crystal  symmetry  theory  remark  result
rhombohedral Au<sub>13</sub>La<sub>7</sub>Pd<sub>8</sub>Zn  R-3m  ML-r²SCAN  -  R(650 nm) 52.9 %
KSr4P2I3  R-3m  ML-r2SCAN+rVV10 shifted to the HSE06 gap  -  direct absorption onset at α = 1 μm⁻¹ 2.60 eV
Ni3GeAs  Pmmn  ML-r²SCAN  -  ratio of absorption cross-section to particle volume for a small sphere suspended in water at wavelengths of 700 to 1350 nm 5.21 μm²/μm³
monoclinic GeN<sub>4</sub>SrZn<sub>3</sub>  Cm  ML-r²SCAN  -  non-SOC r2SCAN band gap 1.06 eV
trigonal CoScV<sub>2</sub>  P3m1  ML-r²SCAN  -  Drude plasma energy (maximum over directions) 2.98 eV
P42/n Hf3Ge(100) on R-3c LaAlO3(10-14)  -  ML-r2SCAN+rVV10 with HSE06 band edges  this method failed a lab check  Φ<sub>Bp</sub> 4.43 eV
monoclinic AgCaMg<sub>5</sub>Zr<sub>5</sub>  P2<sub>1</sub>/m  ML-r²SCAN  -  smallest principal Drude plasma energy ħω_p 1.62 eV
rhombohedral Sc<sub>3</sub>Y  R-3m  ML-r²SCAN  -  LSPR quality factor −ε′/ε″ (λ = 633 nm) 0.11